Output of a DFT surrogate for possibly hypothetical materials

formula, theory, interface energy [J/m²]
MnSi contact on AlAs (110), ML-r²SCAN, 2.35